Estimates for ideal, clean interfaces

orthorhombic Ba3P4(100) covered by rhombohedral LaCuO2(11-20) | ML-predicted r2SCAN+rVV10 | ideal work of separation (W_sep) 0.8 J/m2
zinc-blende zinc telluride (110) covered by orthorhombic vanadium monoboride (010) | ML-predicted r2SCAN+rVV10 (remark: this method failed a lab check: work of separation) | ideal work of separation (W_sep) 2.2 J/m2
orthorhombic dicalcium germanide (100) covered by hexagonal LiPd(10-10) | ML-predicted r2SCAN+rVV10 (remark: this method failed a lab check: work of separation) | ideal work of separation (W_sep) 1.7 J/m2
rhombohedral bismuth ferrite (11-20) covered by cubic lanthanum dihydride (110) | ML-predicted r2SCAN+rVV10 (remark: this method failed a lab check: work of separation) | ideal work of separation (W_sep) 3.1 J/m2
orthorhombic palladium monogermanide (101) covered by γ′-Cu3Al(021) | ML-predicted r2SCAN+rVV10 | ideal work of separation (W_sep) 2.7 J/m2
tetragonal yttrium phosphate (110) covered by hexagonal vanadium aluminum carbide (0001) | ML-predicted r2SCAN+rVV10 (remark: this method failed a lab check: work of separation) | ideal work of separation (W_sep) 1.7 J/m2
tetragonal pentaniobium trisilicide (100) covered by cubic V3Sn(100) | ML-predicted r2SCAN+rVV10 | ideal work of separation (W_sep) 4.2 J/m2
cubic LaRh2(110) covered by fcc gold(111) | ML-predicted r2SCAN+rVV10 | ideal work of separation (W_sep) 3 J/m2